Estimates, from a fitted model

Columns: ML-estimated average volume per atom [Å³ per atom]; ML-estimated highest zone-center phonon frequency [cm⁻¹]; ML-estimated Debye temperature [K]; ML-estimated thermal conductivity [W/(cm K)]; ML-estimated formation enthalpy [eV/atom]
P6$_{3}$/mmc RbNiI$_{3}$ | 35.2 208 119 0.0066 -0.9
CaTl0.75Pd0.25 | 27.1 177 194 0.299 -0.56
YbAs$_{4}$IO$_{9}$ | 16.95 914 252 0.0244 -1.8
ZnP$_{2}$O$_{4}$ | 13.27 1070 345 0.0257 -2.0
K$_{12}$RuSN$_{4}$Cl$_{2}$O$_{2}$ | 25.2 895 229 0.0113 -1.0
K$_{3}$SiS$_{3}$ | 27.5 540 247 0.0118 -1.4
Hg$_{6}$Ge$_{2}$O$_{7}$ | 17.14 718 187 0.0136 -1.0
CsFeC$_{2}$F$_{8}$ | 15.42 1160 231 0.0123 -2.2
LuSiIO3 | 17.43 1024 289 0.0308 -3.0
I4mm Sm$_{0.2}$La$_{0.8}$IrSi$_{3}$ | 17.99 427 375 0.157 -0.8
CsKWO$_{4}$ | 20.9 928 180 0.0115 -2.4
Ca$_{0.6}$Sr$_{0.4}$LiP$_{3}$O$_{9}$ | 12.23 1241 484 0.0163 -2.7
BiZn$_{0.6}$Fe$_{6.4}$O$_{12}$ | 11.15 720 472 0.0450 -1.6
KYMo$_{2}$O$_{8}$ | 14.64 928 321 0.0306 -2.5
YGaPd | 19.50 206 248 0.145 -0.9
I4/mmm La$_{3}$Zn$_{2}$B$_{2}$C$_{3}$ | 17.09 1141 355 0.071 -0.43
Al$_{3}$Ni$_{18}$AsS$_{16}$ | 14.47 422 379 0.074 -0.58
Tl$_{2}$ZnBr$_{4}$ | 32.7 183 110 0.00400 -1.0
H$_{3}$VP$_{3}$BO$_{9}$ | 11.45 2346 422 0.0323 -2.0
Cs2Hf3I3Se4 | 31.9 225 143 0.0166 -1.5
LiGaCl$_{4}$ | 25.2 448 198 0.0137 -1.6
BiNO$_{2}$Pb | 15.67 677 231 0.0199 -0.72
Ca$_{2}$ZnMoO$_{6}$ | 11.66 801 467 0.0232 -2.6
Na2ZnV4O12 | 13.72 999 384 0.0193 -2.3